# Neural-network predictions for possibly hypothetical materials

Tb6Np3PdPtS17 [Pnma, No. 62], (011) facet, from the bulk band edges
functional: ML-r²SCAN
remark: 4f levels left out
ionization potential: 5.42 eV

RbTlSe2 [I4/mcm, No. 140], (100) facet, from the bulk band edges
functional: ML-r²SCAN
ionization potential: 5.85 eV

Rb2TiPoSe2 [C2/m, No. 12], (20-1) facet, from the bulk band edges
functional: ML-r²SCAN+rVV10
ionization potential: 3.83 eV

K3PuSi2O7 [Cmcm, No. 63], (114) facet, from the bulk band edges
functional: ML-r²SCAN+U
ionization potential: 3.11 eV

Na2MgCdF6 [P2_1/c, No. 14], (010) facet, from the bulk band edges
functional: ML-HSE06
ionization potential: 9.73 eV

nickel(II) niobate [C2/c, No. 15], (100) facet, from the bulk band edges
functional: ML-HSE06
ionization potential: 8.86 eV

Mg2GeO3 [C2/m, No. 12], (10-1) facet, from the bulk band edges
functional: ML-r²SCAN+U
ionization potential: 4.34 eV

NaMnHP3O10 [C2/c, No. 15], (10-1) facet, from the bulk band edges
functional: ML-HSE06
ionization potential: 8.68 eV

calcium magnesium disilicate [C2/c, No. 15], (110) facet, from the bulk band edges
functional: ML-HSE06
ionization potential: 8.66 eV

TaVF6 [P-1], (011) surface, from the bulk band edges
functional: ML-HSE06
ionization potential: 5.15 eV

BiYS3 [Pnma], (201) surface, from the bulk band edges
functional: ML-HSE06
ionization potential: 6.29 eV

SrSnSe2 [Fd-3m, No. 227], (331) facet, from the bulk band edges
functional: ML-r²SCAN+rVV10
ionization potential: 4.19 eV

Sn3(AsO4)2 [P2_1/c, No. 14], (001) facet, from the bulk band edges
functional: ML-r²SCAN
ionization potential: 5.93 eV

KNa2AsO4 [I-42m, No. 121], (110) facet, from the bulk band edges
functional: ML-HSE06
ionization potential: 6.12 eV

EuAl2Se4 [Cccm, No. 66], (011) facet, from the bulk band edges
functional: ML-HSE06
ionization potential: 5.85 eV

Rb5Ti4TlCdSe13 [Pna21], (100) surface, from the bulk band edges
functional: ML-HSE06
ionization potential: 5.35 eV